Task: estimate the ML-r²SCAN with HSE06 band edges result for an O monovacancy (V$_\text{O}$) in strontium metasilicate (Pm$\bar{3}$m, cubic) (in the growth that favours it most) (remark: further charges may be stable).
Answer: formation energy with Fermi level in mid gap -0.46 eV